Properties predicted by machine learning for possibly hypothetical materials (not calculations):

Q: What does ML-HSE06 with spin–orbit coupling give for In0.5625Ga0.4375As0.5Sb0.5/In0.6875Al0.3125As0.5625Sb0.4375, coherently strained to (110)-oriented AlSb (remark: this method failed a lab check)?
A: The barrier height for holes going from In0.5625Ga0.4375As0.5Sb0.5 to In0.6875Al0.3125As0.5625Sb0.4375 is 0.17 eV.

Task: estimate the ML-HSE06 with spin–orbit coupling result for In0.25Ga0.75As0.8125Sb0.1875/Zn0.1875Cd0.8125S, coherently strained to (001)-oriented In0.3125Ga0.6875As (remark: this method failed a lab check).
Answer: barrier height for holes going from In0.25Ga0.75As0.8125Sb0.1875 to Zn0.1875Cd0.8125S 1.64 eV

Task: estimate the ML-HSE06 with spin–orbit coupling result for AlAs/AlAs0.1875Sb0.8125, coherently strained to (110)-oriented ZnTe (remark: this method failed a lab check).
Answer: barrier height for holes going from AlAs to AlAs0.1875Sb0.8125 -0.47 eV

Task: estimate the ML-HSE06 with spin–orbit coupling result for Zn0.1875Cd0.8125Se/Al0.75Ga0.25As0.6875Sb0.3125 on GaAs(001) (remark: this method failed a lab check).
Answer: barrier height for holes going from Zn0.1875Cd0.8125Se to Al0.75Ga0.25As0.6875Sb0.3125 -0.91 eV

Task: estimate the ML-HSE06 with spin–orbit coupling result for In0.1875Al0.375Ga0.4375As/Al0.875Ga0.125As, coherently strained to (001)-oriented GaAs (remark: this method failed a lab check).
Answer: barrier height for holes going from In0.1875Al0.375Ga0.4375As to Al0.875Ga0.125As 0.37 eV

Q: What does ML-HSE06 with spin–orbit coupling give for Ge/Cd0.125Mg0.875S0.9375Se0.0625 on Ge(110) (remark: this method failed a lab check)?
A: The barrier height for holes going from Ge to Cd0.125Mg0.875S0.9375Se0.0625 is 2.54 eV.

Q: What does ML-HSE06 with spin–orbit coupling give for Al0.6875Ga0.3125As0.75Sb0.25/Al0.5Ga0.5As on GaAs(001) (remark: this method failed a lab check)?
A: The barrier height for holes going from Al0.6875Ga0.3125As0.75Sb0.25 to Al0.5Ga0.5As is 0.37 eV.

Q: What does ML-HSE06 with spin–orbit coupling give for Si0.375Ge0.625/Si0.78125Ge0.15625Sn0.0625, coherently strained to (110)-oriented GaAs (remark: this method failed a lab check)?
A: The barrier height for holes going from Si0.375Ge0.625 to Si0.78125Ge0.15625Sn0.0625 is 0.19 eV.

Task: estimate the ML-HSE06 with spin–orbit coupling result for InAs0.9375P0.0625/In0.5Al0.3125Ga0.1875As, coherently strained to (001)-oriented InP (remark: this method failed a lab check).
Answer: barrier height for holes going from InAs0.9375P0.0625 to In0.5Al0.3125Ga0.1875As 0.28 eV

Q: What does ML-HSE06 with spin–orbit coupling give for InP/In0.3125Al0.6875As0.125P0.875, coherently strained to (110)-oriented ZnSe0.9375Te0.0625 (remark: this method failed a lab check)?
A: The barrier height for holes going from InP to In0.3125Al0.6875As0.125P0.875 is 0.45 eV.

Task: estimate the ML-HSE06 with spin–orbit coupling result for AlSb/Al0.75Ga0.25Sb, coherently strained to (001)-oriented GaAs (remark: this method failed a lab check).
Answer: barrier height for holes going from AlSb to Al0.75Ga0.25Sb -0.12 eV

Task: estimate the ML-HSE06 with spin–orbit coupling result for In0.125Ga0.875As/In0.375Ga0.625As0.5625P0.4375, coherently strained to (001)-oriented GaAs (remark: this method failed a lab check).
Answer: barrier height for holes going from In0.125Ga0.875As to In0.375Ga0.625As0.5625P0.4375 0.16 eV

Task: estimate the ML-HSE06 with spin–orbit coupling result for GaAs0.875P0.125/In0.0625Al0.3125Ga0.625P, coherently strained to (110)-oriented GaAs (remark: this method failed a lab check).
Answer: barrier height for holes going from GaAs0.875P0.125 to In0.0625Al0.3125Ga0.625P 0.48 eV

Task: estimate the ML-HSE06 with spin–orbit coupling result for GaAs0.9375P0.0625/In0.375Al0.5625Ga0.0625P, coherently strained to (001)-oriented GaAs (remark: this method failed a lab check).
Answer: barrier height for holes going from GaAs0.9375P0.0625 to In0.375Al0.5625Ga0.0625P 0.75 eV

Task: estimate the ML-HSE06 with spin–orbit coupling result for ZnO/Al0.0625Ga0.9375N, coherently strained to (10−10)-oriented ZnO (remark: this method failed a lab check).
Answer: barrier height for holes going from ZnO to Al0.0625Ga0.9375N 0.04 eV

Q: What does ML-HSE06 with spin–orbit coupling give for GaAs0.75P0.25/CdS0.8125Te0.1875, coherently strained to (001)-oriented GaAs (remark: this method failed a lab check)?
A: The barrier height for holes going from GaAs0.75P0.25 to CdS0.8125Te0.1875 is 0.59 eV.

Q: What does ML-HSE06 with spin–orbit coupling give for In0.6875Al0.125Ga0.1875As0.5Sb0.5/In0.6875Ga0.3125As0.4375Sb0.5625, coherently strained to (001)-oriented GaSb (remark: this method failed a lab check)?
A: The barrier height for holes going from In0.6875Al0.125Ga0.1875As0.5Sb0.5 to In0.6875Ga0.3125As0.4375Sb0.5625 is -0.12 eV.

Task: estimate the ML-HSE06 with spin–orbit coupling result for InAs0.625P0.375/GaP0.5Sb0.5, coherently strained to (001)-oriented InP (remark: this method failed a lab check).
Answer: barrier height for holes going from InAs0.625P0.375 to GaP0.5Sb0.5 -0.33 eV

Task: estimate the ML-HSE06 with spin–orbit coupling result for Si0.9375Ge0.0625/AlAs0.4375P0.5625 on Ge(110) (remark: this method failed a lab check).
Answer: barrier height for holes going from Si0.9375Ge0.0625 to AlAs0.4375P0.5625 0.70 eV

Task: estimate the ML-HSE06 with spin–orbit coupling result for InAs/Al0.625Ga0.375As0.125Sb0.875, coherently strained to (001)-oriented In0.25Ga0.75As (remark: this method failed a lab check).
Answer: barrier height for holes going from InAs to Al0.625Ga0.375As0.125Sb0.875 -0.41 eV

Q: What does ML-HSE06 with spin–orbit coupling give for GaSb/In0.1875Al0.375Ga0.4375P, coherently strained to (001)-oriented GaSb (remark: this method failed a lab check)?
A: The barrier height for holes going from GaSb to In0.1875Al0.375Ga0.4375P is 0.70 eV.

Task: estimate the ML-HSE06 with spin–orbit coupling result for AlAs0.125Sb0.875/In0.1875Al0.8125As0.625Sb0.375, coherently strained to (001)-oriented InSb (remark: this method failed a lab check).
Answer: barrier height for holes going from AlAs0.125Sb0.875 to In0.1875Al0.8125As0.625Sb0.375 -0.02 eV

Q: What does ML-HSE06 with spin–orbit coupling give for ZnTe/Zn0.3125Mg0.6875Se0.0625Te0.9375, coherently strained to (001)-oriented InP (remark: this method failed a lab check)?
A: The barrier height for holes going from ZnTe to Zn0.3125Mg0.6875Se0.0625Te0.9375 is 0.47 eV.

Q: What does ML-HSE06 with spin–orbit coupling give for Si0.46875Ge0.4375Sn0.09375/Ge, coherently strained to (001)-oriented Si0.5Ge0.5 (remark: this method failed a lab check)?
A: The barrier height for holes going from Si0.46875Ge0.4375Sn0.09375 to Ge is -0.26 eV.

Task: estimate the ML-HSE06 with spin–orbit coupling result for In0.25Ga0.75N/In0.25Al0.1875Ga0.5625N, coherently strained to (0001)-oriented GaN (remark: this method failed a lab check).
Answer: barrier height for holes going from In0.25Ga0.75N to In0.25Al0.1875Ga0.5625N 0.15 eV

Task: estimate the ML-HSE06 with spin–orbit coupling result for Al0.625Ga0.375P0.375Sb0.625/AlAs, coherently strained to (001)-oriented GaAs (remark: this method failed a lab check).
Answer: barrier height for holes going from Al0.625Ga0.375P0.375Sb0.625 to AlAs 1.03 eV

Task: estimate the ML-HSE06 with spin–orbit coupling result for GaAs0.875P0.125/In0.9375Ga0.0625P on AlAs0.875Sb0.125(001) (remark: this method failed a lab check).
Answer: barrier height for holes going from GaAs0.875P0.125 to In0.9375Ga0.0625P 0.38 eV

Task: estimate the ML-HSE06 with spin–orbit coupling result for In0.125Ga0.875As0.5625P0.4375/In0.125Ga0.875P0.875Sb0.125, coherently strained to (001)-oriented In0.8125Al0.1875P (remark: this method failed a lab check).
Answer: barrier height for holes going from In0.125Ga0.875As0.5625P0.4375 to In0.125Ga0.875P0.875Sb0.125 -0.03 eV

Task: estimate the ML-HSE06 with spin–orbit coupling result for MgSe/In0.5625Ga0.4375As, coherently strained to (001)-oriented In0.6875Ga0.3125As (remark: this method failed a lab check).
Answer: barrier height for holes going from MgSe to In0.5625Ga0.4375As -1.80 eV

Q: What does ML-HSE06 with spin–orbit coupling give for Zn0.125Cd0.875Se/Hg0.4375Cd0.125Mg0.4375Se, coherently strained to (001)-oriented GaAs (remark: this method failed a lab check)?
A: The barrier height for holes going from Zn0.125Cd0.875Se to Hg0.4375Cd0.125Mg0.4375Se is 0.04 eV.

Q: What does ML-HSE06 with spin–orbit coupling give for Al0.25Ga0.75As/In0.0625Al0.1875Ga0.75As on GaAs(001) (remark: this method failed a lab check)?
A: The barrier height for holes going from Al0.25Ga0.75As to In0.0625Al0.1875Ga0.75As is -0.07 eV.

Task: estimate the ML-HSE06 with spin–orbit coupling result for Hg0.6875Cd0.3125Te/Hg0.3125Zn0.375Cd0.3125Te, coherently strained to (001)-oriented GaSb (remark: this method failed a lab check).
Answer: barrier height for holes going from Hg0.6875Cd0.3125Te to Hg0.3125Zn0.375Cd0.3125Te 0.21 eV